# Estimates from a network trained on simulations for known or invented materials (not calculations)

With ML-r²SCAN, we obtain for ordered Mg0.25Zn0.75Ta2Ir2 [P21, #4] a bulk modulus of 240 GPa. With ML-r²SCAN+rVV10, we obtain for FeGaAlTe4 [I222, #23] a bulk modulus of 33.3 GPa. Calculations on Se2ThN2 [Pm, #6] with ML-r²SCAN+U yield a bulk modulus of 31.7 GPa. With ML-r²SCAN, we obtain for Sc4Mg3In [P4/mmm] a bulk modulus of 56 GPa. With ML-r²SCAN, we obtain for Sc2TlGa [I-4m2] a bulk modulus of 75 GPa. Calculations on LiMg19In4Sn2Hg [I4/mcm] with ML-r²SCAN yield a bulk modulus of 43.5 GPa. Calculations on V4N3 [I-42d, #122] with ML-r²SCAN yield a bulk modulus of 272 GPa. Calculations on ThCoNi4Pt9 [I4/mmm, #139] with ML-r²SCAN yield a bulk modulus of 217 GPa. With ML-r²SCAN+rVV10, we obtain for Sr4C3Te [Pmmm, #47] a bulk modulus of 40.5 GPa. With ML-r²SCAN, we obtain for ZnBi2S4 [Pnma, #62] a bulk modulus of 40.9 GPa. With ML-r²SCAN+U, we obtain for Mg3Fe3Ge2VO14 [P321, #150] a bulk modulus of 111 GPa. Calculations on V3Rh [P4/nmm] with ML-r²SCAN yield a bulk modulus of 216 GPa. Calculations on La8TaOs3 [P4/mmm] with ML-r²SCAN yield a bulk modulus of 41.4 GPa. Calculations on LaAuTe2 [Pbcm, #57] with ML-r²SCAN+rVV10 yield a bulk modulus of 52 GPa. Calculations on vanadium monotelluride [Pnma, #62] with ML-r²SCAN yield a bulk modulus of 57 GPa. With ML-r²SCAN, we obtain for Si4P6PdRh [R3, #146] a bulk modulus of 121 GPa. Calculations on In5AlS9 [P63cm, #185] with ML-r²SCAN+rVV10 yield a bulk modulus of 63 GPa. Calculations on Ce3Hf4IrO14 [I-4m2, #119] with ML-r²SCAN yield a bulk modulus of 190 GPa. With ML-r²SCAN, we obtain for Ba3Y2Ir2O12 [Pn-3m, #224] a bulk modulus of 145 GPa. With ML-r²SCAN, we obtain for NbTiPt6 [P4/mmm] a bulk modulus of 260 GPa. Calculations on Na3Ga2Te3AsS6 [P-1, #2] with ML-r²SCAN+rVV10 yield a bulk modulus of 19.9 GPa. Calculations on Sr4Al6Cu2PdAu7 [P-4m2, #115] with ML-r²SCAN yield a bulk modulus of 81 GPa. With ML-r²SCAN, we obtain for NiSiSe [P213, #198] a bulk modulus of 128 GPa. Calculations on LaZn11In [C2/m, #12] with ML-r²SCAN yield a bulk modulus of 82 GPa.